Estimates, from a fitted model

Importantly, the ML-estimated resistivity of CeGe0.75Si0.25 is 160 μΩ cm. Importantly, the ML-estimated resistivity of Ce1 Si3 V1 is 290 μΩ cm. Importantly, the ML-estimated resistivity of Cr1 La1 O1 Sb1 is 3500 μΩ cm.